Estimates for ideal, clean interfaces

According to estimated r2SCAN+rVV10, TiW (100) (Fd3̄m) [bcc (100)]/TiN (100) (Fm3̄m) has a W_sep of 2.38 J/m².
According to estimated r2SCAN+rVV10, CaTiO₃ (010) (Pnma)/SrAgP (101̄0) (P6₃/mmc) has a W_sep of 0.69 J/m².
According to estimated r2SCAN+rVV10, I4/mcm TlSe(211) on I4/mmm Na2HgO2(001) has a W_sep of 0.34 J/m².
At the estimated r2SCAN+rVV10 level, Cu₂ZnSnS₄ (100) (I4̄)/SrMoO₄ (001) (I4₁/a) shows a W_sep of 0.45 J/m².
According to estimated r2SCAN+rVV10, ZrB₁₂ (110) (Fm3̄m)/V₂AlC (0001) (P6₃/mmc) has a W_sep of 5.16 J/m².
According to estimated r2SCAN+rVV10, MgB₂ (101̄1) (P6/mmm)/Ir (100) (Fm3̄m) has a W_sep of 4.43 J/m².
According to estimated r2SCAN+rVV10, Nb₅B₆ (010) (Cmmm)/NiSi₂ (110) (Fm3̄m) has a W_sep of 3.98 J/m².
According to estimated r2SCAN+rVV10, a film of Zr (0001) on NaTaO₃ (120) (remark: this method failed a lab check: a work of adhesion's change between two substrates) has a W_sep of 2.27 J/m².
According to estimated r2SCAN+rVV10, P42/mcm AgTaF6(001) on Fm-3m K2PtCl6(100) has a W_sep of 0.53 J/m².
At the estimated r2SCAN+rVV10 level, Fm-3m Rh(111) on R-3c Cr2O3(0001) (remark: this method failed a lab check: work of separation) shows a W_sep of 1.74 J/m².
According to estimated r2SCAN+rVV10, TaSb₂ (001) (C2/m)/CdO (100) (Fm3̄m) (remark: this method failed a lab check: work of separation) has a W_sep of 2.33 J/m².
According to estimated r2SCAN+rVV10, Cu₃Sn (100) (Pmmn)/Nb₂GaC (0001) (P6₃/mmc) has a W_sep of 3.79 J/m².
At the estimated r2SCAN+rVV10 level, KInTe₂ (110) (I4/mcm)/KCuO₂ (010) (Cmcm) shows a W_sep of 0.39 J/m².
According to estimated r2SCAN+rVV10, Ir₃Ge₇ (100) (Im3̄m)/Rb₂Te (110) (Fm3̄m) (remark: this method failed a lab check: work of separation) has a W_sep of 0.76 J/m².
At the estimated r2SCAN+rVV10 level, In(101) on LiTaO3(11−20) (lithium niobate structure) (remark: this method failed a lab check: a work of adhesion's change between two substrates) shows a W_sep of 0.58 J/m².
According to estimated r2SCAN+rVV10, Fm-3m LiF(100) on Imma Zn2SnO4(001) [spinel (100)] has a W_sep of 0.71 J/m².
At the estimated r2SCAN+rVV10 level, Sn(100) on Mg-ended MgB2(0001) (aluminium diboride structure) (remark: this method has passed no lab check, and failed one on pairs that react) shows a W_sep of 1.61 J/m².
At the estimated r2SCAN+rVV10 level, La₂Zr₂O₇ (110) (Fd3̄m)/SnTe (110) (Fm3̄m) shows a W_sep of 0.46 J/m².
According to estimated r2SCAN+rVV10, a film of Ni (111) on C49-structured TiSi₂ (010) (remark: this method has passed no lab check, and failed one on pairs that react) has a W_sep of 4.3 J/m².
According to estimated r2SCAN+rVV10, P-3m1 MgBr2(0001) on P63/mmc MoS2(0001) has a W_sep of 0.25 J/m².
At the estimated r2SCAN+rVV10 level, I-42d AgAlTe2(101) on Cmc21 Ag2GeS3(110) shows a W_sep of 0.61 J/m².
At the estimated r2SCAN+rVV10 level, Rh (100) (Fm3̄m)/Au (100) (Fm3̄m) shows a W_sep of 3.48 J/m².
At the estimated r2SCAN+rVV10 level, CuPd(110) on GaPO4(01−12) (berlinite structure) (remark: this method failed a lab check: a work of adhesion's change between two substrates) shows a W_sep of 0.83 J/m².
At the estimated r2SCAN+rVV10 level, I4/mcm Ba3SiO5(001) on P42/nmc ZrO2(001) shows a W_sep of 1.31 J/m².
At the estimated r2SCAN+rVV10 level, PtCoO₂ (0001) (R3̄m)/Mo₅Si₃ (110) (I4/mcm) shows a W_sep of 6.34 J/m².
At the estimated r2SCAN+rVV10 level, 4H SiC (0001)A/Ba₃Nb₂O₈ (0001) (R3̄m) shows a W_sep of 2.18 J/m².
According to estimated r2SCAN+rVV10, Co₂AlSi₂ (0001) (P3̄m1)/Hf₃AlN (021) (Cmcm) has a W_sep of 3.81 J/m².
According to estimated r2SCAN+rVV10, I-42d AgAlSe2(110) on P312 SrGeTeO6(11-20) has a W_sep of 1.28 J/m².
At the estimated r2SCAN+rVV10 level, Y₂BiO₂ (001) (I4/mmm)/In (101) (I4/mmm) shows a W_sep of 1.99 J/m².
According to estimated r2SCAN+rVV10, a film of RuAl (110) on TiSi-ended Ti₅Si₃ (0001) (remark: this method has passed no lab check, and failed one on pairs that react) has a W_sep of 4.21 J/m².
According to estimated r2SCAN+rVV10, Fm-3m Co(110) on I-42d CuAlSe2(101) (remark: this method failed a lab check: work of separation) has a W_sep of 1.75 J/m².
At the estimated r2SCAN+rVV10 level, SiC (110) (F4̄3m)/Sb₂Te₃ (0001) (R3̄m) shows a W_sep of 0.8 J/m².